Y2AgLi3Zn4 (space group F-43m) was studied in ML-r2SCAN, where its interband ε2 (1 eV) equals 36.
Within ML-r2SCAN, cubic NbNiIrRh (space group No. 216) is found to have an interband ε2 (1 eV) of 45.
tetragonal Sc$_{2}$MnRu$_{5}$Si$_{2}$ (space group No. 127) was studied in ML-r2SCAN, where its interband ε2 (1 eV) equals 27.
monoclinic Y$_{2}$Sc$_{2}$Bi$_{2}$CSe (space group No. 6) was studied in ML-r2SCAN, where its interband ε2 (1 eV) equals 11.